ML estimates (not simulated directly)

We ran ML-r²SCAN+U on CaFeP4O12 in C2/c (at 300 K) and found that its isotope-pure lattice thermal conductivity (LTC) is 1.23 W m-1 K-1. We ran ML-r²SCAN+U on ZnPtF6 in Pna21 (at 300 K) and found that its isotope-pure lattice thermal conductivity (LTC) is 3.5 W m-1 K-1. We ran ML-DFT (r2SCAN) on Cs₄HF₃ in Pm-3m (at 300 K) and found that its isotope-pure lattice thermal conductivity (LTC) is 1.13 W m-1 K-1. When CuCsPoTe₂Se in P2₁2₁2₁ is calculated with ML-r²SCAN+rVV10, the isotope-pure κph at room temperature, averaged over directions (BTE, r2SCAN) is 0.47 W m-1 K-1. We ran ML-r²SCAN+rVV10 on As₄O₃ in Pnnm and found that its isotope-pure κph at room temperature, averaged over directions (BTE, r2SCAN) is 1.64 W m-1 K-1. We ran ML-DFT (r2SCAN) on BiRhSeO6 in P312 and found that its isotope-pure κph at room temperature, averaged over directions (BTE, r2SCAN) is 6.4 W m-1 K-1. When BiB₂O₄F in P3₂ (at 300 K) is calculated with ML-DFT (r2SCAN), the isotope-pure lattice thermal conductivity (LTC) is 2.47 W m-1 K-1. When GaBF6 in Cc (at 300 K) is calculated with ML-DFT (r2SCAN), the isotope-pure lattice thermal conductivity (LTC) is 3.20 W m-1 K-1. When SiS₂O₆ in P2₁/c (at 300 K) is calculated with ML-DFT (r2SCAN), the isotope-pure lattice thermal conductivity (LTC) is 12.7 W m-1 K-1. When ordered Zr₀.₅Ti₀.₅IrSb in Pm (at 300 K) is calculated with ML-DFT (r2SCAN), the isotope-pure lattice thermal conductivity (LTC) is 14.0 W m-1 K-1. We ran ML-DFT (r2SCAN) on BaCa7Ga8O19 in P21/c and found that its isotope-pure κph at room temperature, averaged over directions (BTE, r2SCAN) is 1.78 W m-1 K-1. When ULuCsS₅ in Cmcm (temperature: 300) is calculated with ML-r²SCAN+rVV10, the isotope-pure κph at room temperature, averaged over directions (BTE, r2SCAN) is 1.74 W m-1 K-1. When ZnP₂O₆ in C2/c (at 300 K) is calculated with ML-r²SCAN+U, the isotope-pure lattice thermal conductivity (LTC) is 3.9 W m-1 K-1. We ran ML-r²SCAN+U on SrNiP2O7 in Immm (at 300 K) and found that its isotope-pure lattice thermal conductivity (LTC) is 3.4 W m-1 K-1. We ran ML-r²SCAN+rVV10 on ReWNbS₆ in P1 (temperature: 300) and found that its isotope-pure κph at room temperature, averaged over directions (BTE, r2SCAN) is 60 W m-1 K-1. When LiNaCsSb in P2₁/m (at 300 K) is calculated with ML-r²SCAN+rVV10, the isotope-pure lattice thermal conductivity (LTC) is 1.01 W m-1 K-1. We ran ML-DFT (r2SCAN) on RaFrAsO₃ in P2₁3 (temperature: 300) and found that its isotope-pure κph at room temperature, averaged over directions (BTE, r2SCAN) is 0.61 W m-1 K-1. When CoLi₂O₂ in Immm (at 300 K) is calculated with ML-DFT (r2SCAN), the isotope-pure lattice thermal conductivity (LTC) is 18.0 W m-1 K-1. We ran ML-r²SCAN+U on NaCoS2 in R-3m (at 300 K) and found that its isotope-pure lattice thermal conductivity (LTC) is 14.0 W m-1 K-1. When YHoO₂FCl in P3m1 (temperature: 300) is calculated with ML-r²SCAN+D4, the isotope-pure κph at room temperature, averaged over directions (BTE, r2SCAN) is 10.1 W m-1 K-1. We ran ML-DFT (r2SCAN) on YSr₃O₃Cl₃ in Pnma (at 300 K) and found that its isotope-pure lattice thermal conductivity (LTC) is 1.48 W m-1 K-1. We ran ML-DFT (r2SCAN) on LiAlGe2P4 in I-4 and found that its isotope-pure κph at room temperature, averaged over directions (BTE, r2SCAN) is 31.3 W m-1 K-1. We ran ML-DFT (r2SCAN) on elpasolite ScNaRb₂F₆ (at 300 K) and found that its isotope-pure lattice thermal conductivity (LTC) is 1.73 W m-1 K-1. We ran ML-r²SCAN+rVV10 on SnZnBaSe₂S₂ in P-1 (at 300 K) and found that its isotope-pure lattice thermal conductivity (LTC) is 1.44 W m-1 K-1.